Estimated by a model fitted to DFT

alpha-quartz SiO2 in P3221, N replacing an O atom paired with interstitial C by estimated HSE06 (remark: shallow levels aren't counted) => energy of the +1/0 transition above the valence band top 4.37 eV
HfO2 in Pca21, nearest-neighbor pair of W on the Hf site and Mg replacing a Hf atom by ML-estimated HSE06 (remark: shallow levels aren't counted) => 0/-1 charge-state transition energy above the VBM 3.42 eV
monoclinic ZrO2 in P21/c, Ga_Zr-Mn_Zr pair by ML-HSE06 (remark: shallow levels aren't counted) => energy of the 0/-1 transition above the valence band top 1.35 eV
4H-SiC, complex of substitutional As on the Si sublattice and Mg substituting for C by ML-estimated HSE06 (remark: shallow levels aren't counted) => transition level above valence band (0/-1) 1.56 eV
wurtzite GaN, empty N lattice site in the first coordination shell of the N vacancy by ML-estimated HSE06 (remark: shallow levels aren't counted) => +4/+2 level relative to the VBM 0.1 eV
diamond cubic Si in Fd-3m, nearest-neighbour configuration of an extra Mn atom between lattice sites and Al substituting for Si by estimated HSE06 (remark: shallow levels aren't counted) => E(+1/0) − E_VBM 0.88 eV
Hf0.5Zr0.5O2 in hafnia's polar orthorhombic form, with Hf and Zr in alternate (001) planes, complex of substitutional Ta on the Hf sublattice and a K interstitial by ML-estimated HSE06 (remark: shallow levels aren't counted) => thermodynamic charge transition level (0/-2) from the valence band 4.87 eV
wurtzite AlN, Sn_Al-Ti_Al pair by surrogate HSE06 (remark: shallow levels aren't counted) => 0/-1 ionization level above the VBM 4.3 eV